Surrogate-model predictions

1. Pm-3m LaZn(100) on Cmcm VB(010): surrogate r2SCAN+rVV10 work of separation 3.58 J/m²
2. osmium (0001)/molybdenum monocarbide (101̄1) stack: surrogate r2SCAN+rVV10 (remark: this method has passed no lab check, and failed one on pairs that react) work of separation 4.8 J/m²
3. orthorhombic Zr₂Se (100) grown on cubic NiMnSb (111): surrogate r2SCAN+rVV10 work of separation 2.14 J/m²
4. cubic LiZn (100) grown on monoclinic CuAl (112̄): surrogate r2SCAN+rVV10 work of separation 2.09 J/m²